# Predictions of a model fitted to DFT for materials that may not exist

Calculations on CdInCrS₄ (Imma) with ML-r²SCAN yield a m_h* of 1.47 m₀. With ML-r²SCAN+rVV10, we obtain for LiSnPS (Pca2₁) (remark: without LO-TO splitting) a highest Γ-point phonon frequency of 420 cm^-1. With ML-r²SCAN, we obtain for ScClF₆ (Cmcm) a m_h* of 6.5 m₀. With ML-HSE06 + SOC, we obtain for In₀.₁₈₇₅Al₀.₈₁₂₅As/GaAs₀.₉₃₇₅P₀.₀₆₂₅, coherently strained to (001)-oriented GaAs (remark: this method failed a lab check) a conduction band lineup (GaAs₀.₉₃₇₅P₀.₀₆₂₅ measured from In₀.₁₈₇₅Al₀.₈₁₂₅As) of -0.12 eV. Calculations on a Mg self-interstitial in MgCrN₂ (P6₃/mmc) with ML-r²SCAN with HSE06 band edges (remark: further charges may be stable) yield a (0/+) donor level above the valence band of 1.17 eV. Calculations on Pt2Se3S3 (Pm) with ML-r²SCAN+rVV10 yield a shear modulus of 24.2 GPa. Calculations on BaAu₂SnSe₄ (I222) with ML-HSE06 yield an ε_∞ of 6.78. Calculations on a HfSiS contact to 1L-WSSe (Se side down) with ML-r²SCAN+rVV10 with HSE06 band edges (remark: this method failed a lab check) yield an E_c − E_F at the interface of 1.48 eV. Calculations on Hf4PSe5 (P-3m1) with ML-r²SCAN yield an estimated band gap of 0.00 eV. Calculations on SiGe (110) on Sr₃As₄ (110) with ML-r²SCAN+rVV10 (remark: this method failed a lab check) yield an ideal work of separation (W_sep) of 1.16 J/m^2. Calculations on ScPtSi (Pnma) with ML-r²SCAN yield a shear modulus of 76 GPa. With ML-r²SCAN with HSE06's shift, we obtain for amorphous Ge₁₀Sb₄₃Se₄₇ (remark: a learned potential made the glass; this method failed a lab check) an estimated E_g (Tauc) of 0.80 eV.